Estimates, from a fitted model

Columns: ML-estimated band gap [eV]; ML-estimated average volume per atom [Å³]; ML-estimated shear modulus [GPa]
Lu$_{2}$MnO$_{6}$: 1.47 11.88 56
Ca$_{2}$Sb$_{0.88}$As$_{1.12}$S$_{5}$: 1.94 24.2 18.8
AgLi$_{2}$S$_{4}$Sb (P$\bar{1}$): 2.11 22.2 13.5
Cs$_{2}$La$_{0.9}$As$_{0.1}$AgBr$_{6}$: 3.58 36.4 8.6
Al$_{2}$FeGeS$_{6}$: 1.85 20.7 22.1
CsHgS$_{3}$Sb: 2.30 29.5 10.0
Sr$_{2}$CdSe$_{0.8}$Te$_{0.2}$O$_{6}$: 3.73 13.45 47.3
Zn0.08Cd2.92P2: 0.70 23.2 23.7
NiO$_{4}$PdZn: 1.89 10.72 55
SmTa$_{0.5}$BSb$_{1.5}$O$_{8}$: 3.76 12.51 55
AuClSe: 1.84 25.1 9.2
GeAgS4Rh: 1.36 18.86 28.7
Pb0.9Mg0.1Te0.55Se0.35S0.1: 0.46 30.5 22.5
Bi$_{2}$INb$_{3}$O$_{15}$Pb$_{2}$: 2.76 14.28 43.1
Gd$_{1.4}$Er$_{0.6}$MnFeO$_{6}$: 1.42 11.88 72
Fe$_{2}$HgIn$_{2}$S$_{5}$: 1.30 21.9 20.5
In$_{0.1}$Al$_{0.9}$As$_{0.6}$Sb$_{0.4}$: 1.63 25.6 34.9
Si$_{0.94}$Hg$_{0.06}$Te: 0.94 28.1 17.8
AgRbTe$_{3}$Zr: 0.54 31.5 13.7
BO$_{3}$Se$_{3}$Sm$_{3}$: 2.00 19.29 32.7
CuGa0.4In0.6S2: 1.81 20.2 29.7
Cs$_{2}$MgS$_{4}$Sn (R3c): 3.15 32.3 8.3
LaV2BiS8: 1.04 22.4 20.3
Ru$_{0.8}$Ir$_{0.2}$Se$_{2}$: 0.73 17.67 87